ML estimates for materials that may not exist

When the tetragonal Si3Ge(110) [diamond structure (100)]/cubic ZnS(110) heterojunction is calculated with ML-r2SCAN+rVV10 with HSE06 band edges, the valence band offset ΔEv (positive if lower in the substrate) is 1.8 eV.

We ran ML-r2SCAN on the O-terminated diamond(100)–HfW2 interface and found that its γ_int is -3.9 J/m².

We ran ML-PBEsol+SOC on As21 Cu3 Rh7 Ru1 Ti8 (Pmm2) and found that its resistivity ρ at 300 K is 93 μΩ cm.

When Ce1 N4 Nb2 (Cmcm) is calculated with ML-HSE06, the estimated Eg is 0.0 eV.

We ran ML-r2SCAN with HSE06 band edges on Y2In on InP(110) (remark: this method failed a lab check) and found that its Schottky barrier height for electrons is 0.2 eV.

When two-layer Ti5P2S4 is calculated with ML-r2SCAN+rVV10 (remark: this method failed a lab check), the separation energy per unit area is 0.40 J/m².

When monolayer BiOCl on CoSi2(111) is calculated with ML-r2SCAN+rVV10, the unrelaxed work of adhesion is 0.3 J/m².

We ran ML-r2SCAN+rVV10 on a learned potential's paths on Rh diffusion via vacancies in Ba2 Rh3 (Immm) (path: the easiest) and found that its diffusion barrier is 1.4 eV.